Calculated results with some random noise added

crystal & case & method & (2+/+) thermodynamic transition level below the conduction band edge [eV] \\
\hline
corundum (Al$_{2}$O$_{3}$) & Fe$_\text{Al}$ defect & approximate DFT-HSE06 & 7.58 \\